Estimated by a model fitted to DFT

surrogate r2SCAN+rVV10 gives orthorhombic YGe(111) on top of tetragonal Nb₅Te₄(110) an interface separation energy of 1.14 J/m2.

surrogate r2SCAN+rVV10 gives bcc Mo(100) on top of tetragonal RbN₃(101) (remark: this method failed a lab check: work of separation) an interface separation energy of 0.74 J/m2.

surrogate r2SCAN+rVV10 predicts that monoclinic NbSb₂(201̄) on top of rhombohedral BaSnF₆(101̄0) (remark: this method failed a lab check: work of separation) has an interface separation energy of 0.31 J/m2.

surrogate r2SCAN+rVV10 gives P21/c Pd7Se2(001) on Cmcm InVO4(011) (remark: this method failed a lab check: work of separation) an interface separation energy of 1.13 J/m2.

surrogate r2SCAN+rVV10 predicts that hexagonal Sc₅Si₃(101̄0) on top of cubic NaCl(110) (remark: this method failed a lab check: work of separation) has an interface separation energy of 0.8 J/m2.

surrogate r2SCAN+rVV10 gives the Mo-terminated Mo₂B(001)–Co(0001) interface (remark: this method has passed no lab check, and failed one on pairs that react) a work of interfacial separation per unit area of 4.96 J/m2.

surrogate r2SCAN+rVV10 gives monoclinic SrNb₂O₆(010) on top of half-Heusler ZrCoBi(110) an interface separation energy of 1.49 J/m2.

surrogate r2SCAN+rVV10 predicts that δ-Ni₂Si(001) on top of hexagonal Pd₂Ge(112̄1) has an interface separation energy of 3.01 J/m2.

surrogate r2SCAN+rVV10 predicts that tetragonal Hf₃Te₂(001) on top of cubic InAs(110) (remark: this method failed a lab check: work of separation) has an interface separation energy of 0.31 J/m2.

surrogate r2SCAN+rVV10 predicts that tetragonal Ta₃B₂(100) on top of cubic La(111) has an interface separation energy of 3.18 J/m2.

surrogate r2SCAN+rVV10 predicts that tetragonal Ni₃P(100) on top of trigonal Mg₃Nb₆O₁₁(011̄2) (remark: this method failed a lab check: work of separation) has an interface separation energy of 2.05 J/m2.

surrogate r2SCAN+rVV10 predicts that the YB-terminated YB₂(112̄1)–Cu(111) interface (remark: this method has passed no lab check, and failed one on pairs that react) has a work of interfacial separation per unit area of 2.92 J/m2.

surrogate r2SCAN+rVV10 gives orthorhombic ZrSi(001) on top of trigonal BaMg₂P₂(0001) (remark: this method failed a lab check: work of separation) an interface separation energy of 1.16 J/m2.

surrogate r2SCAN+rVV10 gives tetragonal Ti₅Si₄(100) on top of hexagonal MoC(101̄0) an interface separation energy of 4.41 J/m2.

surrogate r2SCAN+rVV10 gives loellingite FeAs₂(101) on top of cubic SrS(100) an interface separation energy of 0.76 J/m2.

surrogate r2SCAN+rVV10 gives cubic YB₁₂(110) on top of hexagonal ScB₂(101̄1) an interface separation energy of 3.76 J/m2.

surrogate r2SCAN+rVV10 gives monoclinic Ti₈Se₃(001) on top of hexagonal Cd(101̄0) an interface separation energy of 1.98 J/m2.

surrogate r2SCAN+rVV10 predicts that cubic CdSe(110) on top of tetragonal KN₃(100) has an interface separation energy of 0.38 J/m2.

surrogate r2SCAN+rVV10 predicts that cubic LaRh₂(111) on top of fluorite ThO₂(111) (remark: this method failed a lab check: work of separation) has an interface separation energy of 1.21 J/m2.

surrogate r2SCAN+rVV10 gives rhombohedral YOF(011̄2) on top of cubic PbSe(111) an interface separation energy of 0.31 J/m2.

surrogate r2SCAN+rVV10 gives hexagonal LaZn₅(101̄0) on top of trigonal Er₂O₂Se(0001) (remark: this method failed a lab check: work of separation) an interface separation energy of 1.34 J/m2.

surrogate r2SCAN+rVV10 predicts that cementite-type Cr₃C(011) on top of rhombohedral RbDyO₂(101̄4) (remark: this method failed a lab check: work of separation) has an interface separation energy of 1.93 J/m2.

surrogate r2SCAN+rVV10 gives SiO₂(001) [I4̄2d] on top of trigonal Pr₂O₃(0001) an interface separation energy of 2.41 J/m2.

surrogate r2SCAN+rVV10 predicts that cubic Nb₃Ge(110) on top of cubic YZn(100) has an interface separation energy of 3.48 J/m2.